ML estimates for possibly hypothetical materials (not first-principles results)

With ML-DFT (r2SCAN), we obtain for Ti5Si (Fd-3m) a resistivity–mean free path product (ρλ) of 21 ×10⁻¹⁶ Ω m².
With ML-r²SCAN+rVV10, we obtain for SnPd2SeS6 (P3) a cV(298 K) of 0.37 J/(g K).
Calculations on glassy Hf0.8Ta0.12Si0.08O2.06 with ML-r²SCAN with HSE06's shift (remark: a learned potential made the glass; this method failed a lab check) yield a refractive index at 633 nm of 2.06.
Calculations on At2PuO6 (P-3m1) with ML-r²SCAN+U yield a m*h,∥c of 2.9 m₀.